Estimated by a model fitted to DFT

| formula | method | remark | result |
|---|---|---|---|
| rhombohedral As(0001)/tetragonal TiAl$_3$(101) interface | ML-r2SCAN+rVV10 | - | separation work 1.9 J/m^2 |
| cubic ThN(100)/cubic MgS(100) interface | ML-r2SCAN+rVV10 | this method failed a lab check: work of separation | separation work 1.7 J/m^2 |
| D022 NbGa$_3$(001)/hexagonal ScB$_2$(10$\bar{1}$1) interface | ML-r2SCAN+rVV10 | - | separation work 2.7 J/m^2 |
| Fm-3m Co2FeAl(100) on Cmce CoGe2(111) | ML-r2SCAN+rVV10 | - | separation work 4 J/m^2 |
| tetragonal K$_2$PdCl$_4$(001)/trigonal SrMg$_2$N$_2$(10$\bar{1}$1) interface | ML-r2SCAN+rVV10 | - | separation work 0.6 J/m^2 |
| La(111) on HfO2(210) (polar orthorhombic hafnia structure) | ML-r2SCAN+rVV10 | this method failed a lab check: a work of adhesion's change between two substrates | ideal work of separation (W$_{sep}$) 1.8 J/m^2 |
| P42/nmc HfO2(001) on Fm-3m BaTe(100) | ML-r2SCAN+rVV10 | - | separation work 0.8 J/m^2 |
| cubic HoTl(100)/zinc-blende ZnTe(100) interface | ML-r2SCAN+rVV10 | this method failed a lab check: work of separation | separation work 2 J/m^2 |
| Pnma Cr3C2(001) on Cmcm ScGe(111) | ML-r2SCAN+rVV10 | - | separation work 3.4 J/m^2 |
| hexagonal Mn$_5$Ge$_3$(10$\bar{1}$0)/cubic LuRh$_2$(110) interface | ML-r2SCAN+rVV10 | - | separation work 3.7 J/m^2 |
| tetragonal V$_3$B$_2$(100)/orthorhombic RuP$_2$(101) interface | ML-r2SCAN+rVV10 | this method failed a lab check: work of separation | separation work 4.6 J/m^2 |
| rhombohedral SrSn$_2$As$_2$(0001)/monoclinic As$_2$S$_3$(010) interface | ML-r2SCAN+rVV10 | this method failed a lab check: work of separation | separation work 0.3 J/m^2 |
| cubic NiMnSb(100)/tetragonal NbP(001) interface | ML-r2SCAN+rVV10 | - | separation work 3.7 J/m^2 |
| tetragonal Pd$_4$S(100)/monoclinic HfSe$_3$(001) interface | ML-r2SCAN+rVV10 | this method failed a lab check: work of separation | separation work 1.3 J/m^2 |
| hexagonal ZnO(11$\bar{2}$0)/CsCl-type TlCl(100) interface | ML-r2SCAN+rVV10 | - | separation work 0.5 J/m^2 |
| film of Bi(0001) on MoSi-terminated A15-structured Mo$_3$Si(001) | ML-r2SCAN+rVV10 | this method has passed no lab check, and failed one on pairs that react | ideal work of separation (W$_{sep}$) 1.5 J/m^2 |
| orthorhombic FeAl$_6$(111)/orthorhombic TiSi(210) interface | ML-r2SCAN+rVV10 | - | separation work 2.6 J/m^2 |
| cubic HoTe(100)/Pu2C3-type Y$_2$C$_3$(100) interface | ML-r2SCAN+rVV10 | - | separation work 1.4 J/m^2 |
| tetragonal Zr$_5$Te$_4$(100)/CsCl-type NdHg(110) interface | ML-r2SCAN+rVV10 | - | separation work 1.3 J/m^2 |
| tetragonal InGaAs$_2$(001) [zincblende (100)]/hexagonal YCuO$_2$(11$\bar{2}$2) interface | ML-r2SCAN+rVV10 | - | separation work 1.1 J/m^2 |
| tetragonal BaNb$_4$O$_6$(100)/cubic YPt$_3$(100) interface | ML-r2SCAN+rVV10 | - | separation work 4.1 J/m^2 |
| tetragonal WSi$_2$(110)/hexagonal ZnS(0001)A interface | ML-r2SCAN+rVV10 | this method failed a lab check: work of separation | separation work 1.4 J/m^2 |
| Im-3m Cs(110) on Pm-3m BaZrO3(100) | ML-r2SCAN+rVV10 | this method failed a lab check: work of separation | separation work 0.5 J/m^2 |
| hexagonal Nb$_2$AlC(0001)/hexagonal WC(10$\bar{1}$1) interface | ML-r2SCAN+rVV10 | - | separation work 5.5 J/m^2 |
| rhombohedral Sb(0001)/tetragonal Cu$_2$HgGeS$_4$(110) interface | ML-r2SCAN+rVV10 | this method failed a lab check: work of separation | separation work 0.4 J/m^2 |
| tetragonal TaO$_2$(110)/orthorhombic BaSiO$_3$(001) interface | ML-r2SCAN+rVV10 | this method failed a lab check: work of separation | separation work 0.9 J/m^2 |
| chalcopyrite-type CuPN$_2$(110)/trigonal MgI$_2$(01$\bar{1}$1) interface | ML-r2SCAN+rVV10 | - | separation work 0.5 J/m^2 |
| β-W(111)/trigonal La$_2$O$_2$Se(0001) interface | ML-r2SCAN+rVV10 | this method failed a lab check: work of separation | separation work 2.8 J/m^2 |
| Cmcm CrB(111) on Fm-3m RbBr(100) | ML-r2SCAN+rVV10 | this method failed a lab check: work of separation | separation work 0.4 J/m^2 |
| tetragonal AlGaAs$_2$(100) [zincblende (110)]/tetragonal ThOS(001) interface | ML-r2SCAN+rVV10 | - | separation work 0.8 J/m^2 |
| Pm-3m NbO(100) on P63mc KSnAs(10-10) | ML-r2SCAN+rVV10 | this method failed a lab check: work of separation | separation work 1.9 J/m^2 |
| P-3m1 MgO2H2(0001) on P-3m1 Li2CeP2(0001) | ML-r2SCAN+rVV10 | - | separation work 0.5 J/m^2 |